Calculated results with some random noise added

{"compound": "hafnium oxide", "space_group": "Pca2_1, orthorhombic", "system": "La_Hf–Sc_Hf", "method": "approximate hybrid DFT (HSE06)", "remark": "the host may rearrange around La_Hf–Sc_Hf(+1); the host may rearrange around La_Hf(+1)", "binding energy of the complex for (La_Hf–Sc_Hf)• formed from La_Hf• + Sc_Hf× (energy released on pairing) [eV]": 1.62}